Learned estimates of DFT results for known or invented materials.

| Crystal | Symmetry | System | Functional | Remark | Result |
|---|---|---|---|---|---|
| AlFe3Si2 | P4/mmm | - | ML-r²SCAN | - | bulk elastic modulus 251 GPa |
| Sr3P2O8(0001) [R-3m] on Na3P(0001) [P6_3/mmc] | - | - | ML-r2SCAN+rVV10 with HSE06 band edges | - | valence band offset ΔE_v (positive if lower in Na3P) -3.36 eV |
| bilayer Ta2NiS6 | - | - | ML-r2SCAN+rVV10 | this method failed a lab check | work of separation 0.328 J m⁻² |
| MgNb2O6(100) [Pbcn] on HfSiO4(101) [I4_1/amd] | - | - | ML-r2SCAN+rVV10 with HSE06 band edges | - | valence band offset ΔE_v (positive if lower in HfSiO4) -0.57 eV |
| NaTl3Se4 | P2/c | neutral Na vacancy, Na-rich | ML-r2SCAN+rVV10 | - | E_f 2.79 eV |
| amorphous SiO2/HfO2 with a mixed-oxide dipole layer (75% Gd, 25% Po) | - | - | ML-r²SCAN | a learned potential made the glass; this method failed a lab check; the HfO2 is largely crystalline | threshold voltage shift ΔV_th -0.723 V |
| non-crystalline Sn0.55Ga0.24Zn0.21Ox | - | - | ML-r²SCAN | a learned potential made the glass | static dielectric constant 14.0 |
| Ca2SnRh5Au6 | C2/m | (11-2) surface | ML-r²SCAN | - | work function 4.45 eV |
| non-crystalline Ta0.44Ti0.4La0.16Ox | - | - | ML-r²SCAN | a learned potential made the glass | formation energy per atom -2.94 eV/atom |
| BeGaAlSnP4 | I-4 | (100) surface | ML-r²SCAN | - | surface formation energy 1.08 J m⁻² |
| AsF4Hg | P1 | - | ML-r2SCAN+U | - | conduction-band effective mass 1.00 m_0 |
| BaO7Te2Zn | Ama2 | - | ML-r²SCAN | - | ε_∞ 4.00 |